These calculated values have been blurred a little, so none is exact.

In the approximate DFT (r2SCAN) description of Cu-vacancy-assisted migration of Cu-site Mn in fcc copper (Fm-3m, #225), the vacancy formation energy (VFE) is about 1.0 eV.
For a system consisting of interstitial lithium at the interface of germanium grown on (110)-oriented silicon (sheet concentration of 1.59×10¹⁴ atoms/cm²), the approximate hybrid DFT (HSE06) E(impurity at interface) − E(impurity in bulk Ge) is 0.00 eV.
For Pb incorporated on Ge or Si sites at the boundary between the Si0.75Ge0.25 layer and the underlying Si(110) (sheet concentration of 0.6×10¹⁴ atoms/cm²) (remark: the alloy is an ordered stand-in), the approximate DFT (r2SCAN) E(impurity at interface) − E(impurity in bulk Si) is 0.03 eV.
Checked the approximate DFT (r2SCAN) impurity segregation energy (interface minus bulk AlN) for P in place of N at the interface of AlN on GaN(0001) (2.85×10¹⁴ per cm²) and got about -1.52 eV.
As for the Ge/Si0.25Ge0.75(001) heterojunction with an interfacial Ge or Si atom replaced by Zn (sheet concentration of 1.59×10¹⁴ atoms/cm²) (remark: the alloy is an ordered stand-in), the E(impurity at interface) − E(impurity in bulk Ge) with approximate DFT (r2SCAN) comes out at 0.1 eV.
